Machine-learning estimates for known or invented materials (not first-principles results).

Calculations on InTa₃(PO₄)₆ (Pc) with ML-r²SCAN with spin–orbit coupling yield a valence spin splitting coefficient α of 0.072 eV Å.
With ML-r²SCAN+U, we obtain for CaLaTiCrO₆ (P1) an estimated gap slope with log volume of 1.2 eV.